Rough figures, taken from calculations and perturbed at random

SiC, Sb on Si moving with a neighbouring V_Si [0], 3C, unpaired electrons: 1 | approximate r2SCAN | rate-limiting migration barrier (in all three dimensions) 4.23 eV
Sc2O3 (Ia-3), Pt(i)^+2, bixbyite | approximate HSE06 | migration enthalpy (in all three dimensions) 1.25 eV
Al2O3, Zn(i) in charge state +2, corundum | approximate r2SCAN | migration enthalpy (in all three dimensions) 2.38 eV
Ge (Fd-3m), migration of interstitial sulfur, diamond-cubic, charge 0 | approximate HSE06 | rate-limiting migration barrier (in all three dimensions) 1.31 eV
rutile GeO2, diffusion of interstitial vanadium, charge state +2, unpaired electrons: 3 | approximate DFT-r2SCAN | migration barrier along [0 0 1] 0.91 eV
WSe2 (P63/mmc), migration of interstitial Br, bulk 2H, charge +1 | approximate r2SCAN | migration barrier (within the (0 0 1) plane) 0.29 eV
YOF, Br_i, q = -1, rhombohedral | approximate r2SCAN (remark: In r2SCAN a form with the displaced host atom further from the guest, or the host further rearranged, lies up to 0.3 eV below the lowest compact form) | migration barrier (within the (0 0 1) plane) 0.78 eV
ZrSiO4 (I41/amd), interstitial Mg, q = +2, zircon-type | approximate r2SCAN | activation energy for migration (along [0 0 1]) 0.2 eV
ZnO (P63mc), migration of interstitial Ca, wurtzite, charge +2 | approximate HSE06 (remark: In r2SCAN a form with the displaced host atom further from the guest, or the host further rearranged, lies up to 0.3 eV below the lowest compact form) | diffusion barrier (within the (0 0 1) plane) 0.14 eV
zinc-blende ZnTe, Ni on interstitial sites carrying total charge +1, unpaired electrons: 1 | approximate r2SCAN (remark: By the program's test, r2SCAN's top is a crossing of two electronic states, and not a smooth saddle) | diffusion barrier (in all three dimensions) 0.09 eV
bixbyite Y2O3, Cl on O moving with a neighbouring V_O in charge state +1 | approximate r2SCAN (remark: At the highest saddle the closed shell isn't the lowest electronic state; If the spin changes on the way, to 2 unpaired electrons, the barrier in r2SCAN could be as low as 2.29 eV) | kinetic barrier to long-range diffusion (in all three dimensions) 2.27 eV
TiO2, substitutional Ge on the Ti sublattice diffusing with a Ti vacancy with charge -4, rutile | approximate HSE06 | rate-limiting migration barrier (along [0 0 1]) 1.96 eV